Machine-learning estimates, not calculations

At the ML-HSE06 level, a complex of Ag substituting for Ga and an Al atom occupying a Ga site in β-Ga2O3 shows a binding energy (positive if they attract) (Ag_Ga(-1) + Al_Ga(0) → Ag_Ga–Al_Ga(-1)) of 0.09 eV.
According to estimated HSE06, Ti occupying one Al site as a nearest neighbour of one Cr atom in an interstitial position in wurtzite AlN (remark: shallow levels aren't counted) has a E_C − ε(+2/+1) of 3.14 eV.
According to estimated HSE06, a nearest-neighbor pair of an extra, interstitial O atom and a Li interstitial in α-quartz SiO2 (remark: shallow levels aren't counted) has a depth of the 0/-1 level below the CBM of 4.6 eV.
At the ML-HSE06 level, the nearest-neighbour pair of Li at an interstitial site and the Si-on-Hf substitution in ferroelectric orthorhombic HfO2 shows a binding energy (positive if they attract) (Si_Hf(+1) + Li_i(+1) → Si_Hf–Li_i(+2)) of 0.62 eV.